Predictions of a model fitted to DFT for materials that may not exist (not simulated directly).

Calculations on the Zn0.6875Cd0.3125Se0.8125Te0.1875–InGaAs (50% In) heterointerface, (001) orientation, at the in-plane lattice constant of InP with ML-HSE06 + SOC (remark: this method failed a lab check) yield a conduction band step from Zn0.6875Cd0.3125Se0.8125Te0.1875 to In0.5Ga0.5As of -0.4 eV.
With ML-HSE06 + SOC, we obtain for Al0.0625Ga0.9375As/GaAs0.5P0.5 on GaAs(001) (remark: this method failed a lab check) a conduction band step from Al0.0625Ga0.9375As to GaAs0.5P0.5 of 0.2 eV.
With ML-HSE06 + SOC, we obtain for the GaAsSb (50% Sb)–Al0.75Ga0.25As0.75Sb0.25 heterointerface, (001) orientation, at the in-plane lattice constant of GaAs (remark: this method failed a lab check) a conduction band step from GaAs0.5Sb0.5 to Al0.75Ga0.25As0.75Sb0.25 of 0.0 eV.
With ML-HSE06 + SOC, we obtain for the Al0.3125Ga0.6875As0.25Sb0.75–InAsSb (12.5% Sb) heterointerface, (001) orientation, at the in-plane lattice constant of InAs0.5P0.5 (remark: this method failed a lab check) a conduction band step from Al0.3125Ga0.6875As0.25Sb0.75 to InAs0.875Sb0.125 of -1.0 eV.
With ML-HSE06 + SOC, we obtain for the SiGe (6.25% Ge)–SiGe (3.125% Ge) heterointerface, (001) orientation, at the in-plane lattice constant of Si (remark: this method failed a lab check) a conduction band step from Si0.9375Ge0.0625 to Si0.96875Ge0.03125 of 0.0 eV.
Calculations on the Al0.5Ga0.5As0.5Sb0.5–In0.5Al0.4375Ga0.0625As0.875Sb0.125 heterointerface, (001) orientation, at the in-plane lattice constant of InP with ML-HSE06 + SOC (remark: this method failed a lab check) yield a conduction band step from Al0.5Ga0.5As0.5Sb0.5 to In0.5Al0.4375Ga0.0625As0.875Sb0.125 of -0.6 eV.
With ML-HSE06 + SOC, we obtain for AlAs0.0625Sb0.9375/In0.625Al0.375Sb on GaSb(110) (remark: this method failed a lab check) a conduction band step from AlAs0.0625Sb0.9375 to In0.625Al0.375Sb of -0.3 eV.
With ML-HSE06 + SOC, we obtain for GaP/Al0.375Ga0.625P on Al0.3125Ga0.6875P(001) (remark: this method failed a lab check) a conduction band step from GaP to Al0.375Ga0.625P of -0.2 eV.
Calculations on the InGaAs (62.5% In)–CdSe heterointerface, (001) orientation, at the in-plane lattice constant of InP with ML-HSE06 + SOC (remark: this method failed a lab check) yield a conduction band step from In0.625Ga0.375As to CdSe of 0.1 eV.
Calculations on the InAs–InAsP (25% P) heterointerface, (001) orientation, at the in-plane lattice constant of GaSb with ML-HSE06 + SOC (remark: this method failed a lab check) yield a conduction band step from InAs to InAs0.75P0.25 of 0.1 eV.
With ML-HSE06 + SOC, we obtain for CdSe0.9375Te0.0625/Al0.875Ga0.125P0.0625Sb0.9375 on AlP0.0625Sb0.9375(001) (remark: this method failed a lab check) a conduction band step from CdSe0.9375Te0.0625 to Al0.875Ga0.125P0.0625Sb0.9375 of 1.2 eV.
Calculations on the InAsP (75% P)–Al0.0625Ga0.9375As0.4375Sb0.5625 heterointerface, (001) orientation, at the in-plane lattice constant of GaP with ML-HSE06 + SOC (remark: this method failed a lab check) yield a conduction band step from InAs0.25P0.75 to Al0.0625Ga0.9375As0.4375Sb0.5625 of 0.3 eV.
With ML-HSE06 + SOC, we obtain for the AlAsP (31.25% P)–Al0.5625Ga0.4375As0.6875P0.3125 heterointerface, (110) orientation, at the in-plane lattice constant of InP (remark: this method failed a lab check) a conduction band step from AlAs0.6875P0.3125 to Al0.5625Ga0.4375As0.6875P0.3125 of 0.0 eV.
With ML-HSE06 + SOC, we obtain for In0.6875Al0.3125As0.6875Sb0.3125/GaSb on InAs(110) (remark: this method failed a lab check) a conduction band step from In0.6875Al0.3125As0.6875Sb0.3125 to GaSb of 0.5 eV.
Calculations on the Ge–Si0.28125Ge0.59375Sn0.125 heterointerface, (001) orientation, at the in-plane lattice constant of InP with ML-HSE06 + SOC (remark: this method failed a lab check) yield a conduction band step from Ge to Si0.28125Ge0.59375Sn0.125 of 0.1 eV.
Calculations on the InAlP (75% In)–Al0.5625Ga0.4375As0.625Sb0.375 heterointerface, (110) orientation, at the in-plane lattice constant of GaAs with ML-HSE06 + SOC (remark: this method failed a lab check) yield a conduction band step from In0.75Al0.25P to Al0.5625Ga0.4375As0.625Sb0.375 of 0.0 eV.
Calculations on AlAs0.875P0.125/In0.0625Al0.4375Ga0.5As0.1875P0.8125 on GaAs(001) with ML-HSE06 + SOC (remark: this method failed a lab check) yield a conduction band step from AlAs0.875P0.125 to In0.0625Al0.4375Ga0.5As0.1875P0.8125 of 0.0 eV.
Calculations on the In0.375Ga0.625As0.375Sb0.625–In0.375Al0.4375Ga0.1875Sb heterointerface, (001) orientation, at the in-plane lattice constant of In0.25Al0.75As0.25Sb0.75 with ML-HSE06 + SOC (remark: this method failed a lab check) yield a conduction band step from In0.375Ga0.625As0.375Sb0.625 to In0.375Al0.4375Ga0.1875Sb of 0.8 eV.
Calculations on the GaAs–GaAsP (12.5% P) heterointerface, (001) orientation, at the in-plane lattice constant of GaAs0.375P0.625 with ML-HSE06 + SOC (remark: this method failed a lab check) yield a conduction band step from GaAs to GaAs0.875P0.125 of 0.1 eV.
With ML-HSE06 + SOC, we obtain for the GaSb–In0.5Al0.125Ga0.375Sb heterointerface, (001) orientation, at the in-plane lattice constant of GaSb (remark: this method failed a lab check) a conduction band step from GaSb to In0.5Al0.125Ga0.375Sb of 0.0 eV.
Calculations on In0.875Al0.125P/In0.1875Al0.6875Ga0.125Sb on In0.375Al0.625As(001) with ML-HSE06 + SOC (remark: this method failed a lab check) yield a conduction band step from In0.875Al0.125P to In0.1875Al0.6875Ga0.125Sb of 0.3 eV.
Calculations on GaAs0.8125Sb0.1875/In0.6875Al0.3125As on InP(110) with ML-HSE06 + SOC (remark: this method failed a lab check) yield a conduction band step from GaAs0.8125Sb0.1875 to In0.6875Al0.3125As of 0.2 eV.
Calculations on the InAs–In0.5Al0.0625Ga0.4375As heterointerface, (001) orientation, at the in-plane lattice constant of In0.375Ga0.625As with ML-HSE06 + SOC (remark: this method failed a lab check) yield a conduction band step from InAs to In0.5Al0.0625Ga0.4375As of 0.3 eV.
With ML-HSE06 + SOC, we obtain for the GaAsSb (81.25% Sb)–SiGe (90.625% Ge) heterointerface, (001) orientation, at the in-plane lattice constant of InAs0.625P0.375 (remark: this method failed a lab check) a conduction band step from GaAs0.1875Sb0.8125 to Si0.09375Ge0.90625 of -0.5 eV.